formula; space group; case; functional; remark; result
ZnSnP2(210) surface; Pna21, no. 33; -; ML-DFT (r2SCAN); -; E_vac − E_VBM 5.35 eV
CaCdCl2O; Immm, no. 71; -; ML-DFT (r2SCAN); without LO-TO splitting; highest phonon wavenumber at q = 0 (without LO–TO splitting) 551 1/cm
AgAl3P2Te2; P-4m2; (112) surface, from the bulk band edges; ML-hybrid DFT (HSE06); -; E_vac − E_VBM 5.21 eV
MgNi2Te3O9; Pnma, no. 62; -; ML-DFT (r2SCAN); -; εs 13.2
Mg; P63/mmc, no. 194; isolated Se impurity; ML-DFT (r2SCAN); -; impurity solution energy relative to its pure element -0.83 eV
rutile RuO2(100) deposited on orthorhombic Ca2Ge(001); -; -; ML-r2SCAN+rVV10; this method failed a lab check; work per unit area to separate the interface into two free surfaces 2.98 J/m²
amorphous Hf0.7Ta0.3O2.15/single-layer MoS2 interface; -; -; ML-r2SCAN with hybrid band edges; "a learned potential made the glass; this method failed a lab check"; conduction band offset (CBO, Hf0.7Ta0.3O2.15 relative to MoS2) 1.83 eV
LiTl3Ce2S6; C2/m, no. 12; -; ML-r2SCAN+rVV10; -; modulus of rigidity 19.5 GPa
Mg5NiAu6; Immm, no. 71; -; ML-DFT (r2SCAN); -; plasma energy ħω_p 6.26 eV
Na(SnH2)F; Pna21, no. 33; -; ML-DFT (r2SCAN); -; εs 8.2
Rb2Bi(IO3)5; Aem2, no. 39; -; ML-DFT (r2SCAN); -; estimated band gap 3.52 eV
Sr6Ti11N4(010) surface; Cm, no. 8; -; ML-r2SCAN+rVV10; -; workfunction 2.86 eV